Estimated by a model fitted to DFT

compound; system; method; remark; result
monoclinic HfO2; La substituting for Hf paired with P at a Hf site; ML-estimated HSE06; shallow levels aren't counted; transition level above valence band (+1/0) 0.83 eV
4H-SiC; nearest-neighbour pair of Mg substituting for Si and Cu at a site normally held by C; surrogate HSE06; shallow levels aren't counted; thermodynamic 0/-1 level above the valence band 1.34 eV